interface between In(101) and ZnTiO₃(101̄4); ML-r²SCAN+rVV10 with HSE06 band edges; φ_Bn 0.98 eV
Ru(0001) on MgF2(110) (rutile structure); ML-r²SCAN+rVV10 with HSE06 band edges; φ_Bn 3.10 eV
interface between Re(0001) and ZnTiO₃(101̄4); ML-r²SCAN+rVV10 with HSE06 band edges; φ_Bn 1.37 eV
interface between Pd(111) and Mg₂SiO₄(100); ML-r²SCAN+rVV10 with HSE06 band edges; φ_Bn 4.12 eV
CuAu(101) on Si3N4(10−10) (α-silicon nitride structure); ML-r²SCAN+rVV10 with HSE06 band edges; φ_Bn 4.34 eV
interface between Tl(0001) and SrF₂(111); ML-r²SCAN+rVV10 with HSE06 band edges; φ_Bn 3.02 eV
interface between Co(0001) and ZnF₂(110); ML-r²SCAN+rVV10 with HSE06 band edges; φ_Bn 1.70 eV
interface between Co(0001) and HfSiO₄(100); ML-r²SCAN+rVV10 with HSE06 band edges; φ_Bn 2.77 eV